Machine-learning estimates for materials that may not exist:

With ML-r²SCAN+rVV10 with HSE06 band edges, we obtain for single-layer PdS2/ZrSiS (remark: this method failed a lab check) an n-type Schottky barrier of 0.83 eV.
Calculations on monolayer GaTe on ZrTe2 with ML-r²SCAN+rVV10 with HSE06 band edges (remark: this method failed a lab check) yield an n-type Schottky barrier of 1.38 eV.
Calculations on single-layer α-In2Se3 (octahedral In down)/Cd(0001) with ML-r²SCAN+rVV10 with HSE06 band edges (remark: this method failed a lab check) yield an n-type Schottky barrier of -0.57 eV.
Calculations on single-layer Bi2Te3/As(0001) with ML-r²SCAN+rVV10 with HSE06 band edges (remark: this method failed a lab check) yield an n-type Schottky barrier of -0.57 eV.
Calculations on monolayer ZrS2 on In(001) with ML-r²SCAN+rVV10 with HSE06 band edges (remark: this method failed a lab check) yield an n-type Schottky barrier of 0.31 eV.
Calculations on single-layer WSSe (S side down)/Ag(111) with ML-r²SCAN+rVV10 with HSE06 band edges (remark: this method failed a lab check) yield an n-type Schottky barrier of 0.33 eV.
With ML-r²SCAN+rVV10 with HSE06 band edges, we obtain for single-layer WSSe (S side down)/Tl(10-10) (remark: this method failed a lab check) an n-type Schottky barrier of 0.24 eV.
With ML-r²SCAN+rVV10 with HSE06 band edges, we obtain for single-layer α-In2Se3 (octahedral In down)/Au(111) (remark: this method failed a lab check) an n-type Schottky barrier of -0.43 eV.
With ML-r²SCAN+rVV10 with HSE06 band edges, we obtain for single-layer WS2/PdBi2 (remark: this method failed a lab check) an n-type Schottky barrier of 0.34 eV.
Calculations on monolayer ZrNCl on AuIn2(111) with ML-r²SCAN+rVV10 with HSE06 band edges (remark: this method failed a lab check) yield an n-type Schottky barrier of 0.16 eV.
Calculations on single-layer SnO/Re(10-10) with ML-r²SCAN+rVV10 with HSE06 band edges (remark: this method failed a lab check) yield an n-type Schottky barrier of 1.77 eV.
Calculations on single-layer WSi2N4/1T-TaS2 with ML-r²SCAN+rVV10 with HSE06 band edges (remark: this method failed a lab check) yield an n-type Schottky barrier of 2.18 eV.
With ML-r²SCAN+rVV10 with HSE06 band edges, we obtain for single-layer GaS/Pt(111) (remark: this method failed a lab check) an n-type Schottky barrier of 1.12 eV.
Calculations on single-layer SnSe/Hf(0001) with ML-r²SCAN+rVV10 with HSE06 band edges (remark: this method failed a lab check) yield an n-type Schottky barrier of 0.86 eV.
Calculations on single-layer MoTe2/Ag(110) with ML-r²SCAN+rVV10 with HSE06 band edges (remark: this method failed a lab check) yield an n-type Schottky barrier of 0.40 eV.
With ML-r²SCAN+rVV10 with HSE06 band edges, we obtain for single-layer h-BN/As(01-12) (remark: this method failed a lab check) an n-type Schottky barrier of 3.27 eV.
Calculations on monolayer MoSSe (S side down) on Rh(100) with ML-r²SCAN+rVV10 with HSE06 band edges (remark: this method failed a lab check) yield an n-type Schottky barrier of 0.75 eV.
With ML-r²SCAN+rVV10 with HSE06 band edges, we obtain for single-layer PbI2/RuO2(110) (remark: this method failed a lab check) an n-type Schottky barrier of 1.17 eV.
With ML-r²SCAN+rVV10 with HSE06 band edges, we obtain for single-layer BiOCl/Au(110) (remark: this method failed a lab check) an n-type Schottky barrier of -0.09 eV.
Calculations on single-layer HfS2/Zr(0001) with ML-r²SCAN+rVV10 with HSE06 band edges (remark: this method failed a lab check) yield an n-type Schottky barrier of 0.45 eV.
Calculations on single-layer GeS/As(01-12) with ML-r²SCAN+rVV10 with HSE06 band edges (remark: this method failed a lab check) yield an n-type Schottky barrier of 1.30 eV.
With ML-r²SCAN+rVV10 with HSE06 band edges, we obtain for single-layer ZrNCl/Ir(111) (remark: this method failed a lab check) an n-type Schottky barrier of 0.53 eV.
With ML-r²SCAN+rVV10 with HSE06 band edges, we obtain for single-layer WSe2/RuAl(110) (remark: this method failed a lab check) an n-type Schottky barrier of 0.86 eV.
Calculations on single-layer MoSe2/Zr(0001) with ML-r²SCAN+rVV10 with HSE06 band edges (remark: this method failed a lab check) yield an n-type Schottky barrier of 0.72 eV.